Formula & Symmetry & Case & Functional & Remark & Result \\
\hline
a-Si$_{0.67}$Al$_{0.21}$La$_{0.12}$O$_{1.84}$ & - & - & ML-r2SCAN+rVV10 & a learned potential made the glass & modulus of elasticity 72 GPa \\
Al$_5$Mg$_6$Mn$_4$Na$_5$S$_5$Se$_{15}$ & I$\bar{4}$ & - & ML-r²SCAN & - & estimated E$_g$ 2.71 eV \\
PdAg3Ga2 & P-3m1 & - & ML-r²SCAN & - & estimated E$_g$ 0.00 eV \\
NiO$_3$Pd & P6$_3$mc & - & ML-r²SCAN & without LO-TO splitting & highest Γ-point phonon frequency 635 cm-1 \\
tetragonal Pr1 Ru2 Si2(103) surface & I4/mmm, #139 & - & ML-RPBE & - & RPBE-calculated oxygen adsorption energy ΔE_O* -1.06 eV \\
La4TiFe3Sb4O20 & P1 & - & ML-r2SCAN+rVV10 & - & heat of formation -2.46 eV per atom \\
AgKTe & Pnma & potassium vacancy (VK) & ML-HSE & further charges may be stable & transition level ε(0/-) measured from the VBM 0.06 eV \\
CaTe2 & I4/mcm & - & ML-HSE & - & estimated E$_g$ 0.72 eV \\
B$_3$MgNi$_6$Pt$_{20}$Sc & P6$_3$/mmc & Pt–Mg antisite pair, charge: 0 & ML-r²SCAN & - & defect formation energy E$_{form}$ of a closely spaced antisite pair 1.04 eV \\
Zn2Ga3Ge5 & P-1 & - & ML-r²SCAN & - & estimated E$_g$ 0.00 eV \\
Si0.53125Ge0.40625Sn0.0625/Al0.75Ga0.25As0.125P0.875 on Ge(110) & - & - & ML-HSE06 + spin-orbit coupling & this method failed a lab check & valence-band edge of Si$_{0.53125}$Ge$_{0.40625}$Sn$_{0.0625}$ above that of Al$_{0.75}$Ga$_{0.25}$As$_{0.125}$P$_{0.875}$ 0.97 eV \\
Pm-3m NbO(110) on P63/mcm Ti5Si3(0001), fit 3 & - & - & ML-r2SCAN+rVV10 & this method failed a lab check & interfacial work of separation 3.37 J m⁻² \\